A fitted model's guesses for materials that may not exist (not first-principles results)

* NbMoBN in Cmcm: ML-r2SCAN B0 326 GPa
* Ca3La9Fe6Cu9Si12Ni (01-12) in P3m1: ML-r2SCAN H adsorption energy (r2SCAN) -0.86 eV
* Ga8SiSn9Ir3 in Pmma: ML-r2SCAN E_f -0.12 eV atom⁻¹
* strontium peroxide in Pa-3, T = 300 K: ML-r2SCAN lattice thermal conductivity κl in the absence of isotopic disorder 4.9 W m-1 K-1
* Fm-3m Au(100)/F-43m ZnTe(100) interface: ML-r²SCAN+rVV10 (remark: this method failed a lab check) work of separation (WoS) 1.25 J/m^2
* BaSr7Sc7Ge2Pd15 in F-43m: ML-r2SCAN predicted E_gap 0.00 eV
* melt-quenched amorphous 35.1Bi2O3-64.9BaO (mol%): ML-r²SCAN+rVV10 (remark: a learned potential made the glass) dens. 6.74 g/cc
* LaInN2 in Pnma: ML-r2SCAN effective hole mass 0.98 m0
* CeAuAs2 (1 0 1) in P4/nmm: ML-r2SCAN surface energy per unit area 0.86 J/m^2
* NaTaO3/SrSn0.5Ti0.5O3 heterostructure on La0.5Y0.5Sc0.5Lu0.5O3(001): an ML model of a dielectric-dependent hybrid + SOC (remark: this method failed a lab check) electron barrier from NaTaO3 into SrSn0.5Ti0.5O3 0.79 eV
* ordered CsSr0.5Ca0.5As in P-4m2: ML-r²SCAN+rVV10 predicted E_gap 1.65 eV
* BaBi2F11 in Ibam: ML-r2SCAN predicted E_gap 0.00 eV
* Ru3Mg7 in Im-3m: ML-r2SCAN average linear thermal expansivity at T = 300 K 12.2 ppm/K
* LiMg2Ag (1 1 0) in Fm-3m: ML-PBEsol surface energy per unit area 0.84 J/m^2
* La3Ga5FeO14 in C2: ML-r2SCAN (remark: without LO-TO splitting) highest phonon wavenumber at q = 0 (without LO–TO splitting) 749 cm-1
* Li2Ti3Sn(PO4)6 in P1: ML-r²SCAN+U predicted E_gap 3.26 eV